Estimates, from a fitted model

For each compound: ML-estimated elastic stiffness constant C11 [GPa]; ML-estimated melting point [K]; ML-estimated Vickers hardness H_V [GPa]; ML-estimated linear thermal expansion coefficient [10⁻⁶/K]
V0.11P0.89S2 (I41/amd) is 36.4, 760, 1.71, 18
Fe0.05Mn0.95 is 170, 1500, 6.3, 19
Ti0.8Mn0.2B1.97 is 600, 2900, 26.6, 7.8
Ca3MgNb2O9 is 250, 2200, 9.1, 10
Ba(HS)2 is 34.2, 820, 1.08, 18
Tb0.25Ce0.75N is 245, 2500, 15.2, 10
RbSb0.06N2.94 is 31.1, 620, 1.13, 41
Nd2TmCu2C (I4/mmm) is 118, 1200, 3.47, 11